ML-r2SCAN, from the Fermi surface gives Ta2MnV3Co3Sn (space group P4/mmm) a directionally averaged Drude plasma energy of 2.50 eV.
ML-r²SCAN gives GaRh4Zn3 (space group I4/mmm) a ħω_p of 6.39 eV.
ML-r2SCAN+rVV10, from the Fermi surface gives Zn2In (space group P-3m1) a directionally averaged Drude plasma energy of 9.64 eV.
ML-r2SCAN, from the Fermi surface predicts that ordered FeGa1.5Al2.5 (space group P4/nmm) has a directionally averaged Drude plasma energy of 2.80 eV.
ML-r2SCAN+rVV10 predicts that Mg4Zn2In6Si3Bi7 (space group P21/m) has a ħω_p of 2.99 eV.
ML-r²SCAN gives La2PdAu3Ga4 (space group P-4m2) a ħω_p of 4.46 eV.
ML-r²SCAN predicts that Ga3Ag2Sn2Au (space group Imm2) has a ħω_p of 6.28 eV.
ML-r²SCAN gives MnAsS (space group Pmn21) an intraband plasma energy at the r2SCAN level of 2.64 eV.